{"formula": "BeS", "sg": "F-43m", "case": "In on Be's site", "xc": "an ML model of the study of a defect (r2SCAN, against HSE06's band edges, with one trapped carrier's self-interaction removed)", "remark": "further charges may be stable", "E_form (mid-gap Fermi level, growth conditions favoring the defect) [eV]": 1.24}
{"formula": "LiBeP", "sg": "No. 129", "case": "Mn dopant on a Li site, growth conditions most conducive to defect formation", "xc": "ML-r2SCAN with HSE06 band edges", "remark": "further charges may be stable", "defect formation energy E^f for a mid-gap Fermi level [eV]": 0.65}